Crystal & Symmetry & Functional & Estimated band gap [eV] \\
\hline
BeC14Br7Cl7O8 & R32 & ML-hybrid DFT (HSE06) & 4.72 \\
Y6ReO12 & R-3 & ML-hybrid DFT (HSE06) & 1.72 \\
Cu6I5Br & P3m1 & ML-hybrid DFT (HSE06) & 2.59 \\
FeGa2Si & P63/mmc & ML-hybrid DFT (HSE06) & 0.00 \\
Na3BiY2S6 & C2/m & ML-hybrid DFT (HSE06) & 3.38 \\
La2Ag4Zn5 & Cmc21 & ML-hybrid DFT (HSE06) & 0.00 \\
Li6TeS2 & I4/mmm & ML-hybrid DFT (HSE06) & 3.24 \\
InAsO3 & P21/c & ML-hybrid DFT (HSE06) & 3.92 \\
BeAlVO4 & P4122 & ML-hybrid DFT (HSE06) & 2.98 \\
Ag3Sc2SbS6 & C2/m & ML-hybrid DFT (HSE06) & 1.53 \\
CsMgScF6 & Imma & ML-hybrid DFT (HSE06) & 8.64 \\
Mg2Ge3O8 & C2/m & ML-HSEsol & 5.37 \\